According to ML-r2SCAN, GaY6P3S2 (C2/m) has a bulk modulus of 82 GPa.
At the ML model of the study of a defect (r2SCAN+rVV10, against HSE06's band edges) level, interstitial H in AlBO3 (C2/c) (remark: further charges may be stable) shows a defect's formation energy in mid-gap, under the growth that favours it of 2.69 eV.
At the ML-r2SCAN+rVV10 with HSE06 band edges level, GaS monolayer contacted by VTe2 (remark: this method failed a lab check) shows an electron barrier of 1.23 eV.
At the ML-r2SCAN+rVV10 with HSE06 band edges level, a W monovacancy in ordered W0.75Mo0.25S2 (P-6m2) (in the growth that favours it most) (remark: further charges may be stable) shows a formation energy with Fermi level in mid gap of 3.90 eV.